Surrogate-model predictions

Compound	Method	Remark	Interfacial work of separation [J/m2]
vanadium dihydride (110)/nickel monoaluminide (111) interface	ML-r2SCAN+rVV10	-	3.06
potassium aurate (001)/AlGaN2 (010) [wurtzite (10-10)] interface	ML-r2SCAN+rVV10	-	0.39
bcc tungsten (111)/titanium disilicide (111) [Fddd] interface	ML-r2SCAN+rVV10	-	4.57
Fm-3m Rh(110) on F-43m GaN(100)	ML-r2SCAN+rVV10	this method failed a lab check: work of separation	4.14
niobium phosphide (101)/titanium nitride (100) interface	ML-r2SCAN+rVV10	-	1.4
copper diselenide (001)/titanium monosilicide (210) interface	ML-r2SCAN+rVV10	-	1.9
tetragonal yttrium disilicide (001)/copper indium oxide (11-20) interface	ML-r2SCAN+rVV10	this method failed a lab check: work of separation	1.73
scandium diboride (0001)/vanadium monoboride (111) interface	ML-r2SCAN+rVV10	-	5.93